Crystal  Symmetry  Case  Functional  Remark  Result
NbCrNiC  No. 164  -  ML-r2SCAN meta-GGA  -  predicted bandgap energy 0.00 eV
KSb(BO3)2  R-3  (0001) surface  ML-r2SCAN meta-GGA  -  ionisation energy 4.71 eV
Bi13HfGe7Se7  R3  (3-1-21) surface  ML-RPBE  -  OH adsorption energy (RPBE) -0.48 eV
hexagonal Ru(0001) with a L12 VRh3(100) overlayer  -  -  ML-r²SCAN+rVV10  this method failed a lab check  W_sep 5.77 J/m2
SrSnO3/NaTaO3 interface, (001) orientation, at the in-plane lattice constant of YInO3  -  -  an ML model of a dielectric-dependent hybrid+SOC  this method failed a lab check  conduction band step from SrSnO3 to NaTaO3 0.18 eV
hexagonal LaBr3(10-10) on top of tetragonal ZrO2(001)  -  -  ML-r²SCAN+rVV10 with HSE06 band edges  -  valence band step from ZrO2 to LaBr3 1.25 eV
GaAs1−xSbx (x = 0.9375)/GaAs1−xSbx (x = 0.8125) interface, (001) orientation, at the in-plane lattice constant of GaSb  -  -  ML-HSE06+SOC  this method failed a lab check  conduction band step from GaAs0.0625Sb0.9375 to GaAs0.1875Sb0.8125 -0.14 eV
Na2NpTeO7  No. 13  -  ML-r²SCAN, quasi-harmonic to first order  -  r2SCAN-calculated average linear thermal expansivity at room temperature 14.7 ppm/K
CsSm5Te8(100) slab  No. 12  -  ML-r2SCAN meta-GGA  4f levels left out  ionisation energy 4.12 eV
Tl(0001) in contact with RuSi(110) (caesium chloride structure)  -  -  ML-r²SCAN+rVV10  this method failed a lab check  W_sep 1.44 J/m2
Cr5Te4  No. 87  -  ML-r2SCAN meta-GGA  -  bulk elastic modulus 46.2 GPa
vacancy-ordered double perovskite Cs2HfI6  -  -  ML-r²SCAN+rVV10  -  κ_L (avg., isotopically pure, 300 K, r2SCAN-BTE) 0.35 W/mK
SrAu2CrO4  No. 15  -  ML-HSE06 hybrid DFT  -  predicted bandgap energy 1.00 eV
TbTiO3  Pnma  -  ML-r2SCAN meta-GGA  -  optical dielectric constant 5.66
CuZn(110) on PbF2(110) (fluorite structure)  -  -  ML-r²SCAN+rVV10  this method failed a lab check  W_sep 0.48 J/m2
a-GeSbTeSe (atomic ratio Ge:Sb:Te:Se = 45:9:4:42)  -  -  ML-r²SCAN+rVV10  a learned potential made the glass  density 4.98 g/cm3